Output of a DFT surrogate for materials that may not exist:

[ML-hybrid DFT (HSE06)] BaSnO3 in Pm-3m, (110) surface, from the bulk band edges: ionization potential = 7.6 eV
[ML-hybrid DFT (HSE06)] monoclinic CsKSi2 in Cm, monoclinic, (9 1 0) surface plane, from the bulk band edges: ionization potential = 2.5 eV
[ML-DFT (r2SCAN)] Lu2Cu(SeO4)2(TeO3)2 in P-1, (100) surface, from the bulk band edges: ionization potential = 6.9 eV
[ML-r2SCAN+rVV10] orthorhombic SrSn2Te3 in Immm, orthorhombic, (1 0 3) surface plane, from the bulk band edges: ionization potential = 4.1 eV
[ML-hybrid DFT (HSE06)] monoclinic Cs2Cu2Ag3PS6 in Pc, monoclinic, (0 1 0) surface plane, from the bulk band edges: ionization potential = 4.9 eV
[ML-hybrid DFT (HSE06)] K6SF4 in P4/mnc, (101) surface, from the bulk band edges: ionization potential = 3.0 eV
[ML-r2SCAN+rVV10] BaSrSnTe2S2 in P-62m, (10-11) surface, from the bulk band edges: ionization potential = 5.3 eV
[ML-hybrid DFT (HSE06)] Rb2TlInCl6 in P21/c, (110) surface, from the bulk band edges: ionization potential = 6.7 eV